Estimated by a model fitted to DFT

- monoclinic HfO$_{2}$, W$_\text{Hf}$-Nb$_\text{Hf}$: ML-predicted HSE (remark: shallow levels aren't counted) (+/0) thermodynamic transition level below the conduction band edge 1.94 eV
- wurtzite GaN, Na$_\text{i}$-Cu$_\text{Ga}$: ML-estimated HSE (remark: shallow levels aren't counted) (0/−) thermodynamic transition level below the conduction band edge 2.11 eV
- diamond cubic Si (Fd$\bar{3}$m), Cr$_\text{i}$-P$_\text{Si}$: ML-estimated HSE (remark: shallow levels aren't counted) (2+/+) thermodynamic transition level below the conduction band edge 0.57 eV
- corundum (Al$_{2}$O$_{3}$), La$_\text{Al}$-Be$_\text{Al}$: surrogate HSE (remark: shallow levels aren't counted) (0/−) thermodynamic transition level below the conduction band edge 6.37 eV